Properties predicted by machine learning for materials that may not exist.

[ML-r²SCAN] largely disordered Zr3Ni/a-ZrO2 interface (remark: a learned potential made the glass): unrelaxed interfacial separation energy per unit area = 4.34 J/m2
[ML-r²SCAN] largely disordered Zn3Ir/a-HfSiO4 interface, interfacial oxygen 7 nm⁻² (remark: a learned potential made the glass): unrelaxed interfacial separation energy per unit area = 2.23 J/m2
[ML-r²SCAN] crystalline TiZr/a-SiO2 interface (remark: a learned potential made the glass): unrelaxed interfacial separation energy per unit area = 3.54 J/m2
[ML-r²SCAN] largely disordered Al3Hf on amorphous HfO2 with 7 O/nm² between them (remark: a learned potential made the glass): unrelaxed interfacial separation energy per unit area = 3.25 J/m2
[ML-r²SCAN] crystalline Rh3Fe on amorphous ZrO2 (remark: a learned potential made the glass): unrelaxed interfacial separation energy per unit area = 1.64 J/m2
[ML-r²SCAN] Os3Y/a-HfSiO4 interface (remark: a learned potential made the glass): unrelaxed interfacial separation energy per unit area = 1.96 J/m2
[ML-r²SCAN] Sc3V on amorphous ZrO2 (remark: a learned potential made the glass): unrelaxed interfacial separation energy per unit area = 4.87 J/m2
[ML-r²SCAN] Ti3Os/a-HfO2 interface (remark: a learned potential made the glass): unrelaxed interfacial separation energy per unit area = 3.79 J/m2
[ML-r²SCAN] Co3Ni/a-HfO2 interface (remark: a learned potential made the glass): unrelaxed interfacial separation energy per unit area = 2.00 J/m2
[ML-r²SCAN] crystalline TiZrN2/a-Al2O3 interface (remark: a learned potential made the glass): unrelaxed interfacial separation energy per unit area = 1.57 J/m2
[ML-r²SCAN] largely disordered SiTi/a-ZrO2 interface (remark: a learned potential made the glass): unrelaxed interfacial separation energy per unit area = 2.58 J/m2
[ML-r²SCAN] InPt/a-ZrO2 interface (remark: a learned potential made the glass): unrelaxed interfacial separation energy per unit area = 0.88 J/m2
[ML-r²SCAN] crystalline Ti3ScN4 on amorphous Al2O3 (remark: a learned potential made the glass): unrelaxed interfacial separation energy per unit area = 1.25 J/m2
[ML-r²SCAN] Ba3Al/a-Al2O3 interface (remark: a learned potential made the glass): unrelaxed interfacial separation energy per unit area = 2.32 J/m2
[ML-r²SCAN] crystalline ScN on amorphous Al2O3 with 7 O/nm² between them (remark: a learned potential made the glass): unrelaxed interfacial separation energy per unit area = 3.14 J/m2
[ML-r²SCAN] Ti3Pd/a-HfO2 interface, interfacial oxygen 7 nm⁻² (remark: a learned potential made the glass): unrelaxed interfacial separation energy per unit area = 3.75 J/m2